Surrogate-model predictions

Compound; Method; Remark; Result
orthorhombic IrSi (011)/cubic Pd (111) interface; surrogate r²SCAN+rVV10; -; ideal work of separation (W_sep) 3.7 J/m2
Pnma Nb2C(100) on Pbcn AlTaO4(010); surrogate r²SCAN+rVV10; this method failed a lab check: work of separation; ideal work of separation (W_sep) 2.41 J/m2
F-43m NiMnSb(111) on Pnma Mg2SiO4(100); surrogate r²SCAN+rVV10; this method failed a lab check: work of separation; ideal work of separation (W_sep) 1.26 J/m2
rhombohedral Bi (01-15)/orthorhombic Pd3Te2 (110) interface; surrogate r²SCAN+rVV10; -; ideal work of separation (W_sep) 1.39 J/m2
cubic Rh2P (111)/trigonal La2O3 (01-11) interface; surrogate r²SCAN+rVV10; this method failed a lab check: work of separation; ideal work of separation (W_sep) 1.14 J/m2
tetragonal zirconia-type ZrO2 (001) covered by Li (110); surrogate r²SCAN+rVV10; this method failed a lab check: a work of adhesion's change between two substrates; separation work 1.42 J/m2
P63/mmc Be(0001) on I41md NbAs(101); surrogate r²SCAN+rVV10; -; ideal work of separation (W_sep) 2.71 J/m2
P4/mmm NbIr(100) on P-3m1 CaO2H2(0001); surrogate r²SCAN+rVV10; this method failed a lab check: work of separation; ideal work of separation (W_sep) 1.44 J/m2
TaN (11-20) [P-6m2]/tetragonal Sn (101) interface; surrogate r²SCAN+rVV10; -; ideal work of separation (W_sep) 2.55 J/m2
monoclinic TaAs2 (20-1)/cubic NaF (100) interface; surrogate r²SCAN+rVV10; this method failed a lab check: work of separation; ideal work of separation (W_sep) 0.31 J/m2
rhombohedral Bi3Se4 (0001)/tetragonal BaCu2O2 (100) interface; surrogate r²SCAN+rVV10; this method failed a lab check: work of separation; ideal work of separation (W_sep) 0.58 J/m2
cubic TbZn (110)/rhombohedral RbHoO2 (0001) interface; surrogate r²SCAN+rVV10; this method failed a lab check: work of separation; ideal work of separation (W_sep) 0.32 J/m2
cubic LuS (100)/cubic Na2Se (110) interface; surrogate r²SCAN+rVV10; this method failed a lab check: work of separation; ideal work of separation (W_sep) 0.47 J/m2
orthorhombic MgGeN2 (010)/orthorhombic Ag2O3 (010) interface; surrogate r²SCAN+rVV10; -; ideal work of separation (W_sep) 2.67 J/m2
orthorhombic ZrGeTe4 (010)/hexagonal MoS2 (0001) interface; surrogate r²SCAN+rVV10; -; ideal work of separation (W_sep) 0.2 J/m2
VN (110) covered by Fe (110); surrogate r²SCAN+rVV10; this method has passed no lab check, and failed one on pairs that react; separation work 4.24 J/m2
P63/mcm Hf5Si3(0001) on P-3m1 SiTe2(0001); surrogate r²SCAN+rVV10; -; ideal work of separation (W_sep) 2.7 J/m2
R-3m MgAl2Se4(0001) on P-3m1 HfSe2(0001); surrogate r²SCAN+rVV10; -; ideal work of separation (W_sep) 0.27 J/m2
trigonal TiSe2 (0001)/hexagonal V2AlC (0001) interface; surrogate r²SCAN+rVV10; -; ideal work of separation (W_sep) 2.4 J/m2
P63/mmc WSe2(0001) on P4/nmm BiOCl(001); surrogate r²SCAN+rVV10; -; ideal work of separation (W_sep) 0.28 J/m2
Cmcm ScGe2(021) on Fm-3m Al(110); surrogate r²SCAN+rVV10; -; ideal work of separation (W_sep) 1.84 J/m2
Cmcm CaPtO3(110) on Fm-3m ZrO2(110); surrogate r²SCAN+rVV10; -; ideal work of separation (W_sep) 2.55 J/m2
tetragonal Sr4As2O (101)/cubic GeTe (111) interface; surrogate r²SCAN+rVV10; -; ideal work of separation (W_sep) 0.97 J/m2
monoclinic Pd5B2 (100)/tetragonal Hf3Si2 (110) interface; surrogate r²SCAN+rVV10; -; ideal work of separation (W_sep) 4.19 J/m2
trigonal PtSe2 (0001)/cubic Cr3Si (111) interface; surrogate r²SCAN+rVV10; -; ideal work of separation (W_sep) 2.5 J/m2
Na2O (110) covered by Cu (001); surrogate r²SCAN+rVV10; this method failed a lab check: a work of adhesion's change between two substrates; separation work 1.1 J/m2
hexagonal Zr2InN (0001)/cubic LaRh2 (100) interface; surrogate r²SCAN+rVV10; -; ideal work of separation (W_sep) 3.78 J/m2
cubic Fe (110)/cubic Ni3Si (100) interface; surrogate r²SCAN+rVV10; -; ideal work of separation (W_sep) 5.11 J/m2
ThO2 (110) covered by Au (111); surrogate r²SCAN+rVV10; this method failed a lab check: a work of adhesion's change between two substrates; separation work 0.92 J/m2
cubic Ni3Si (110)/cubic Cu15Si4 (110) interface; surrogate r²SCAN+rVV10; -; ideal work of separation (W_sep) 4.35 J/m2
hexagonal Hf5Al3N (10-10)/tetragonal AgInS2 (110) interface; surrogate r²SCAN+rVV10; this method failed a lab check: work of separation; ideal work of separation (W_sep) 2.26 J/m2
Sc-terminated ScB2 (11−21) covered by Pt (001); surrogate r²SCAN+rVV10; this method has passed no lab check, and failed one on pairs that react; separation work 4.5 J/m2